GaP(100)/La2Ni3 interface / ML-r2SCAN meta-GGA / interfacial energy: -1.9 J m⁻²